- PtSn on Cd2SeTe(110): ML-r2SCAN meta-GGA interface energy 0.8 J/m²
- ZnPtRhMn in F4̄3m, (111)-oriented surface: ML-r2SCAN meta-GGA work function 4.4 eV
- Zn₂TeS in P3m1, point defect Al_Zn: ML-HSE06 hybrid DFT (remark: further charges may be stable) transition level above valence band (+1/0) 1.3 eV
- junction between InₓGa₁₋ₓSb (x = 0.5) and MgSe, (110) orientation, at the in-plane lattice constant of InP: ML-HSE06 + SOC (remark: this method failed a lab check) electron barrier from the first layer into the second 0.5 eV
- Zr₃Hf₄N in I4/mmm: ML-r2SCAN meta-GGA resistivity at 300 K 77 μΩ cm
- AgNaI₂ in P6₃/mmc, (0001)-oriented surface: ML-r2SCAN meta-GGA surface energy 0.1 J/m²
- GaAs₅Se₈ in C2/m: ML-r2SCAN meta-GGA estimated band gap 0.5 eV
- TaBi₂₄Sb₇Se₄₈ in P1, (11̄1)-oriented surface: ML-r2SCAN+rVV10 surface energy 0.3 J/m²